Per our discussion, EuCu0.455Au1.365Sb2 has an ML-estimated lattice part of the thermal conductivity of 1.30 W/m·K.